Within ML-r²SCAN+rVV10, Na2LiAgTe2 (space group Ibam, orthorhombic) is found to have a predicted bandgap energy of 1.89 eV.